Compound  Symmetry  Method  Result
CaMg3(TiO3)4  R32  ML-r²SCAN  integrated intensity of the strongest infrared absorption band 5645 km/mol
RbPbClO6  P6_322  ML-r²SCAN  longitudinal piezoelectric d constant maximised over direction 0.6 pC/N